Machine-learning estimates, not calculations

ML-estimated r2SCAN+rVV10 gives the Ni3S2 (01-12) (R32)/CdS (110) (F-43m) interface (remark: this method failed a lab check: work of separation) a work of separation of 1.12 J/m².
ML-estimated r2SCAN+rVV10 predicts that the CrB (010) (Cmcm)/Ti3Al (10-10) (P63/mmc) interface has a work of separation of 5.36 J/m².